ML-r²SCAN gives monoclinic Ag2Bi4O7 (C2/c, no. 15) a phonon free energy F_ph(100 K) of 39.0 meV atom⁻¹.

ML-r²SCAN predicts that hexagonal ZrTe (P63/mmc, no. 194) has a phonon free energy F_ph(100 K) of 21.4 meV atom⁻¹.

ML-r²SCAN+rVV10 predicts that C12H12MgCl2N2O2 (P-1) has a phonon free energy F_ph(100 K) of 199.1 meV atom⁻¹.

ML-r²SCAN predicts that orthorhombic ordered YAs0.8P0.2 (Amm2, no. 38) has a phonon free energy F_ph(100 K) of 26.4 meV atom⁻¹.

ML-r²SCAN predicts that ScTiCuF9 (P3m1) has a phonon free energy F_ph(100 K) of 51.4 meV atom⁻¹.

ML-r²SCAN+rVV10 predicts that AuB (R-3m) has a phonon free energy F_ph(100 K) of 59.4 meV atom⁻¹.

ML-r²SCAN gives monoclinic Tl3ErSe3 (P21/m, no. 11) a phonon free energy F_ph(100 K) of 2.0 meV atom⁻¹.

ML-r²SCAN+rVV10 gives Ca4ZrAs4 (P42/nmc) a phonon free energy F_ph(100 K) of 24.1 meV atom⁻¹.

ML-r²SCAN predicts that BiB5O8(OH)2 (I41/acd) has a phonon free energy F_ph(100 K) of 139.1 meV atom⁻¹.

ML-r²SCAN predicts that orthorhombic Ga2MoO4(SeO3)2 (Pnma, no. 62) has a phonon free energy F_ph(100 K) of 71.0 meV atom⁻¹.

ML-r²SCAN gives SrAuIn (Pnma) a phonon free energy F_ph(100 K) of 6.8 meV atom⁻¹.

ML-r²SCAN predicts that orthorhombic SrCuGe (Pnma, no. 62) has a phonon free energy F_ph(100 K) of 17.4 meV atom⁻¹.

ML-r²SCAN gives orthorhombic YIrAg (Pnma, no. 62) a phonon free energy F_ph(100 K) of 15.0 meV atom⁻¹.

ML-r²SCAN gives rhombohedral Ca6Bi2Sb3P (R-3m, no. 166) a phonon free energy F_ph(100 K) of 17.3 meV atom⁻¹.

ML-r²SCAN+rVV10 predicts that orthorhombic SrRbScTe2S (Cmcm, no. 63) has a phonon free energy F_ph(100 K) of 15.4 meV atom⁻¹.

ML-r²SCAN gives tetragonal Al8Sn9Rh4O36 (I41/amd, no. 141) a phonon free energy F_ph(100 K) of 78.2 meV atom⁻¹.